Machine-learning estimates, not calculations

[ML-r2SCAN+rVV10] Pd(111)/RuSi(110) interface (remark: this method has passed no lab check, and failed one on pairs that react): work of separation = 4.1 J/m²